formula  symmetry  system  theory  remark  result
β-Ga₂O₃ (-201)–Nb₄N₅ interface  -  -  ML-r2SCAN meta-GGA  -  interface energy 0.08 J/m²
(100) Fe₂O₈PdSr₃ surface  P2₁  from the bulk band edges  ML-HSE06 hybrid DFT  -  ionization energy 6.12 eV
Hf₂Nb₄O₂₁Pd₂Sc₂  Fd-3m  -  ML-r2SCAN meta-GGA  without LO-TO splitting  top optical phonon 859 cm-1
FeIrO₃  Fmmm  -  ML-r2SCAN+U  -  bulk modulus 202 GPa